Cu$_2$HfS$_3$ (copper hafnium sulfide) (P2$_1$/m, No. 11), T/K = 300
functional: ML-r²SCAN+rVV10
κ$_L$ (isotopically pure): 2.25 W/(m K)

Ca$_8$AuP$_5$ (calcium gold phosphide) (I-4, No. 82)
functional: ML-r2SCAN
mean κ$_{lat}$ at room temperature with no phonon–isotope scattering (r2SCAN phonon BTE): 1.81 W/(m K)

Al$_2$SbP (I-42d, No. 122)
functional: ML-r²SCAN+rVV10
mean κ$_{lat}$ at room temperature with no phonon–isotope scattering (r2SCAN phonon BTE): 34 W/(m K)

Ir$_2$K$_2$Se$_3$S (C222$_1$, No. 20)
functional: ML-r²SCAN+rVV10
mean κ$_{lat}$ at room temperature with no phonon–isotope scattering (r2SCAN phonon BTE): 2.46 W/(m K)

GeSnSe2 (P21/c), temperature: 300
functional: ML-r²SCAN+rVV10
mean κ$_{lat}$ at room temperature with no phonon–isotope scattering (r2SCAN phonon BTE): 1.69 W/(m K)

La$_8$Ga$_2$Ti$_2$O$_{19}$ (lanthanum gallium titanium oxide) (Pm, No. 6), T/K = 300
functional: ML-r2SCAN
κ$_L$ (isotopically pure): 1.81 W/(m K)

NaSr$_2$LaSe$_4$ (sodium strontium lanthanum selenide) (Pccm, No. 49), T/K = 300
functional: ML-r²SCAN+rVV10
κ$_L$ (isotopically pure): 3.7 W/(m K)

Ga$_2$MgSiSb$_4$ (P2$_1$, No. 4), temperature: 300
functional: ML-r2SCAN
mean κ$_{lat}$ at room temperature with no phonon–isotope scattering (r2SCAN phonon BTE): 13.8 W/(m K)

RaBa3Ce4As8 (R-3m)
functional: ML-r²SCAN+rVV10
mean κ$_{lat}$ at room temperature with no phonon–isotope scattering (r2SCAN phonon BTE): 4.5 W/(m K)

MnEu$_2$Ge$_2$O$_7$ (P-42$_1$m, No. 113), T/K = 300
functional: ML-r²SCAN+U
κ$_L$ (isotopically pure): 1.13 W/(m K)

CaGeN$_2$ (R-3m, No. 166), T/K = 300
functional: ML-r2SCAN
κ$_L$ (isotopically pure): 8.2 W/(m K)

Sc$_3$NO$_3$ (Pnma, No. 62), T/K = 300
functional: ML-r2SCAN
κ$_L$ (isotopically pure): 8.9 W/(m K)

Rb2Sn2Te3 (I213), at 300 K
functional: ML-r2SCAN
κ$_L$ (isotopically pure): 0.263 W/(m K)

La3USe6Cl3 (P63/m), at 300 K
functional: ML-r2SCAN
κ$_L$ (isotopically pure): 0.99 W/(m K)

Rb$_2$Sr(H$_2$P$_2$O$_7$)$_2$·2H$_2$O (P-1, No. 2), T/K = 300
functional: ML-r²SCAN+U
κ$_L$ (isotopically pure): 0.87 W/(m K)

W$_2$NaO$_4$Br$_5$ (P1, No. 1), temperature: 300
functional: ML-r²SCAN+rVV10
mean κ$_{lat}$ at room temperature with no phonon–isotope scattering (r2SCAN phonon BTE): 1.55 W/(m K)

Gd$_3$GaS$_6$ (gadolinium gallium sulfide) (Cmc2$_1$, No. 36), temperature: 300
functional: ML-r2SCAN
mean κ$_{lat}$ at room temperature with no phonon–isotope scattering (r2SCAN phonon BTE): 3.24 W/(m K)

InGaO$_4$·2H$_2$O (P2$_1$/c, No. 14), T/K = 300
functional: ML-r2SCAN
κ$_L$ (isotopically pure): 5.7 W/(m K)

C$_{21}$H$_{21}$NO (P1, No. 1)
functional: ML-r²SCAN+rVV10
mean κ$_{lat}$ at room temperature with no phonon–isotope scattering (r2SCAN phonon BTE): 1.47 W/(m K)

Al2TeSe2 (I41md)
functional: ML-r²SCAN+rVV10
mean κ$_{lat}$ at room temperature with no phonon–isotope scattering (r2SCAN phonon BTE): 3.9 W/(m K)

Ca$_2$Ba$_2$P$_2$O (I4/mmm, No. 139), T/K = 300
functional: ML-r²SCAN+rVV10
κ$_L$ (isotopically pure): 4.2 W/(m K)

Mg$_3$MnS$_4$ (magnesium manganese sulfide) (P-43m, No. 215), T/K = 300
functional: ML-r2SCAN
κ$_L$ (isotopically pure): 20.4 W/(m K)

RhPtBiLi$_2$O$_6$ (Fddd, No. 70), T/K = 300
functional: ML-r2SCAN
κ$_L$ (isotopically pure): 4.4 W/(m K)

NaTl$_2$PaSe$_4$ (sodium thallium protactinium selenide) (P2/m, No. 10), T/K = 300
functional: ML-r2SCAN
κ$_L$ (isotopically pure): 0.79 W/(m K)

NaCeP2O7 (Pmc21), temperature: 300
functional: ML-r2SCAN
mean κ$_{lat}$ at room temperature with no phonon–isotope scattering (r2SCAN phonon BTE): 1.49 W/(m K)

Zn$_2$Be$_2$SeS$_3$ (P2$_1$/m, No. 11)
functional: ML-r²SCAN+rVV10
mean κ$_{lat}$ at room temperature with no phonon–isotope scattering (r2SCAN phonon BTE): 15.8 W/(m K)

manganese metasilicate (MnSiO$_3$) (P-31m, No. 162), T/K = 300
functional: ML-r2SCAN
κ$_L$ (isotopically pure): 9.7 W/(m K)

Ba$_2$Sc$_2$Te$_5$ (barium scandium telluride) (Cmcm, No. 63), T/K = 300
functional: ML-r2SCAN
κ$_L$ (isotopically pure): 0.91 W/(m K)

SnCd$_3$Hg$_3$AgSb$_3$Se$_{12}$ (R3, No. 146), temperature: 300
functional: ML-r²SCAN+rVV10
mean κ$_{lat}$ at room temperature with no phonon–isotope scattering (r2SCAN phonon BTE): 0.306 W/(m K)

Mg2Zn6CdHg3Te12 (P212121), temperature: 300
functional: ML-r²SCAN+rVV10
mean κ$_{lat}$ at room temperature with no phonon–isotope scattering (r2SCAN phonon BTE): 1.15 W/(m K)

NaLiSe (sodium lithium selenide) (Pnma, No. 62), T/K = 300
functional: ML-r2SCAN
κ$_L$ (isotopically pure): 3.22 W/(m K)

CsGe$_7$P$_{15}$ (R3m, No. 160), temperature: 300
functional: ML-r²SCAN+rVV10
mean κ$_{lat}$ at room temperature with no phonon–isotope scattering (r2SCAN phonon BTE): 6.7 W/(m K)